Within ML-r2SCAN+rVV10, I4/mmm TiAl3(112) on Pnma NiSi(001), fit 2 (remark: this method failed a lab check) is found to have a work of separation W_sep of 2.97 J m-2.
Zn2V2O7(110) covered by Bi2OS2(001) was studied in ML-r2SCAN+rVV10 (remark: this method failed a lab check), where its work of separation W_sep equals 0.49 J m-2.
Within ML-r2SCAN+rVV10, InP(111)B covered by Fe(110) (remark: this method failed a lab check) is found to have a work of separation W_sep of 2.97 J m-2.
Within ML-r2SCAN+rVV10, Al4C3(0001) covered by SrZn2As2(0001) (remark: this method failed a lab check) is found to have a work of separation W_sep of 0.76 J m-2.
ThNiSn(100) covered by LiCl(100) was studied in ML-r2SCAN+rVV10 (remark: this method failed a lab check), where its work of separation W_sep equals 0.47 J m-2.
Within ML-r2SCAN+rVV10, PbTe(100) covered by Te(10-10) (remark: this method failed a lab check) is found to have a work of separation W_sep of 0.37 J m-2.
Within ML-r2SCAN+rVV10, SiO2(101) [P4_12_12] covered by CaBr2(100) (remark: this method failed a lab check) is found to have a work of separation W_sep of 1.60 J m-2.
Within ML-r2SCAN+rVV10, MoSe2(0001) covered by Ru2Si(010) (remark: this method failed a lab check) is found to have a work of separation W_sep of 0.96 J m-2.